ML estimates for materials that may not exist (not calculations)

[ML-r2SCAN+rVV10] rhombohedral TiSnTe2 [R-3m]: resistivity × MFP, worst axis = 34 ×10⁻¹⁶ Ω m²
[ML-r2SCAN] hexagonal Ta3Mo4Sb [P-62m]: resistivity × MFP, worst axis = 25 ×10⁻¹⁶ Ω m²
[ML-r2SCAN] LaCa2Se2Al7 [R-3m]: resistivity × MFP, worst axis = 52 ×10⁻¹⁶ Ω m²
[ML-r2SCAN] Mg4Cu3Ga [R-3m]: resistivity × MFP, worst axis = 11 ×10⁻¹⁶ Ω m²
[ML-r2SCAN] tetragonal Ba2LaAu3Sn4 [P-4m2]: resistivity × MFP, worst axis = 98 ×10⁻¹⁶ Ω m²
[ML-r2SCAN] trigonal LiSc2S3 [P-3m1]: resistivity × MFP, worst axis = 151 ×10⁻¹⁶ Ω m²
[ML-r2SCAN] hexagonal LaAu5 [P6/mmm]: resistivity × MFP, worst axis = 18 ×10⁻¹⁶ Ω m²
[ML-r2SCAN] orthorhombic YbGa2NiPd2 [Pnma]: resistivity × MFP, worst axis = 22 ×10⁻¹⁶ Ω m²
[ML-r2SCAN] tetragonal La2Ru3IrSn4 [P-4m2]: resistivity × MFP, worst axis = 31 ×10⁻¹⁶ Ω m²
[ML-r2SCAN] orthorhombic NdRh3SnIr [Cmcm]: resistivity × MFP, worst axis = 25 ×10⁻¹⁶ Ω m²
[ML-r2SCAN] monoclinic Ba4Pt2Au5 [P2/m]: resistivity × MFP, worst axis = 51 ×10⁻¹⁶ Ω m²
[ML-r2SCAN] monoclinic Ba2Pd6OP [C2/m]: resistivity × MFP, worst axis = 43 ×10⁻¹⁶ Ω m²